Learned estimates of DFT results (not simulated directly)

Ti4Zn20CrW7O42 in Pm
functional: ML-r²SCAN+U
maximum spin moment within an atomic sphere: 2.49 μB

CeRhAl in Pnma
functional: ML-r²SCAN
maximum spin moment within an atomic sphere: 0.67 μB

Ag4FeSi2S7 in C2
functional: ML-r²SCAN
maximum spin moment within an atomic sphere: 3.31 μB

SrSnFeO5 in C2/c
functional: ML-r²SCAN+U
maximum spin moment within an atomic sphere: 3.24 μB